All values below are estimates from a machine-learned model of what the named method would give, not calculations or measurements. Some random noise has been added.

In this work, the binding energy (cost of moving the two defects far apart, all species neutral) for the first-neighbour pair formed by La occupying one Zn site and Se occupying one O site in wurtzite ZnO at the ML-estimated HSE06 level is -0.4 eV.
The ML-estimated r2SCAN data give the interface segregation energy (lowest-energy interface site minus semiconductor bulk site) for a single Mg atom replacing Ge sitting between the LaGe film and the Ge(110) surface (remark: an idealized interface) as -1.7 eV.
The association energy (energy released on pairing, with all species neutral) that ML-estimated HSE06 assigns to Ge (Fd-3m) with substitutional La sitting right next to S on the Ge sublattice is 3.2 eV.
For reference, the ML-estimated r2SCAN interfacial segregation energy (energy at the preferred interface site, taking the semiconductor interior as zero) for a substitutional Ge atom at the boundary between Si(111) and a film of YB2 (remark: an idealized interface) is about 0.0 eV.
The ML-estimated r2SCAN result for the bulk-to-interface segregation energy of the Zr interstitial at the buried interface of W-covered SiGe(110) (remark: an idealized interface) is about -3.2 eV.
Within ML-estimated r2SCAN, the impurity-modified work of separation for an overlayer of Nb(110) on Ta-ended CuAl2-type Ta2B(001) with a sheet density of 4.5e14 B atoms per cm² at the buried interface (remark: not checked against measurements) comes to 4.6 J/m².
Density functional theory with ML-estimated r2SCAN+rVV10 puts the interfacial work of separation (both surfaces relaxed, impurity retained by the one that binds it more strongly) for MnP-type NiGe(111) covered first with 3.3e14 Cl atoms per square centimetre and then with Os(0001) (remark: this method has passed no lab check, and failed one on pairs that react) at 1.4 J/m².
The ML-estimated r2SCAN value of the relaxed adhesion energy (work per area to split the interface, minimized over which surface keeps the impurity) for a film of Ta(110) on Mn5Si3-type Ti5Si3(10-10) with S at 13.2 atoms per nm² at the interface (remark: not checked against measurements) is 2.2 J/m².
Here the pair dissociation energy (energy needed to split the neutral pair into isolated neutral defects) for the first-neighbour pair formed by vanadium at a site normally held by Ge and the Cu interstitial in SiGe (F-43m) is given by ML-estimated HSE06 as about 1.9 eV.
With exchange and correlation described by ML-estimated HSE06, the sequential binding energy (energy with which the preformed neutral cluster holds one further neutral interstitial) for a monovacancy with one N substituted in its first shell in germanium after capturing Cl at an interstitial site is 3.1 eV.
The relaxed work of separation that ML-estimated r2SCAN+rVV10 assigns to In(101) on orthorhombic perovskite-type YAlO3(100) with 7.9 Si atoms per square nanometre where the two meet (remark: this method failed a lab check: a work of adhesion's change between two substrates) is 1.2 J/m2.
